Estimates for ideal, clean interfaces

Compound; Functional; Work of separation [J/m²]
NiB (010)/HfMo2 (111) junction; estimated r²SCAN+rVV10; 4.21
P63/mmc Mg(10-10) on Fm-3m Ir(110); estimated r²SCAN+rVV10; 4.2